Within ML-r²SCAN with HSE06 band edges, Sn at the As position in LaAs2 (space group No. 9) (under the most favorable growth conditions for the defect) (remark: further charges may be stable) is found to have a formation energy with the Fermi level at midgap of 1.12 eV.